Estimates for ideal, clean interfaces

Formula	Method	Remark	Work of interfacial separation [J/m²]
Fm-3m SrF2(110) on Pnnm FeSe2(101)	ML-predicted r²SCAN+rVV10	-	0.29
CoSi(100) (P213)/CuAlS2(110) (I-42d) stack	ML-predicted r²SCAN+rVV10	this method failed a lab check: work of separation	1.2
HfO2(100) (Pca21)/CsAuCl3(001) (I4/mmm) stack	ML-predicted r²SCAN+rVV10	-	0.37
I41/amd YPO4(100) on Fm-3m K2PdCl6(111)	ML-predicted r²SCAN+rVV10	-	0.6
C(100) (Fd-3m)/NaNO3(10-14) (R-3c) stack	ML-predicted r²SCAN+rVV10	-	0.39
Pm-3m LaSn3(111) on P63/mmc Pm(0001)	ML-predicted r²SCAN+rVV10	-	2.14
VB2(10-12) (P6/mmm)/CdS(110) (F-43m) stack	ML-predicted r²SCAN+rVV10	this method failed a lab check: work of separation	1.93
TaGe2(10-11) (P6222)/TaSi2(10-11) (P6422) stack	ML-predicted r²SCAN+rVV10	-	4.05